Output of a DFT surrogate (not simulated directly)

compound  functional  remark  work of separation [J/m²]
hexagonal TaS2(0001)/orthorhombic Ag3PS4(010)  ML-r²SCAN+rVV10  this method failed a lab check  0.33
tetragonal BaTiO3(110)/tetragonal AgGaSe2(101)  ML-r²SCAN+rVV10  this method failed a lab check  0.74
hexagonal Zr(0001)/tetragonal Nb3Si(100)  ML-r²SCAN+rVV10  this method failed a lab check  3.96
rhombohedral NaRhO2(0001)/orthorhombic TiSi(210)  ML-r²SCAN+rVV10  this method failed a lab check  0.79
P4/nmm Bi2OS2(001) on P63cm YInO3(11-20)  ML-r²SCAN+rVV10  this method failed a lab check  0.84
hcp Lu(0001)/monoclinic BiSe2(10-1), fit 2  ML-r²SCAN+rVV10  this method failed a lab check  3.52
P6/mmm NbAu2(10-11) on Im-3m Nb(110)  ML-r²SCAN+rVV10  this method failed a lab check  4.20
orthorhombic CaSO4(100)/hexagonal AlN(10-10)  ML-r²SCAN+rVV10  this method failed a lab check  0.92